amorphous Hf0.58Sn0.27As0.15 alloy was studied in ML-r2SCAN with HSE06's shift (remark: a learned potential made the glass; this method failed a lab check), where its predicted optical band gap (Tauc) equals 2.32 eV.
a-Zn0.56Hf0.44O1.44 was studied in ML-r2SCAN with HSE06's shift (remark: a learned potential made the glass; this method failed a lab check), where its predicted optical band gap (Tauc) equals 4.05 eV.